Estimated by a model fitted to DFT

Formula  System  Functional  Migration barrier [eV]
monoclinic HfO$_2$  diffusion of interstitial Mn, q=+1  surrogate r2SCAN  2.91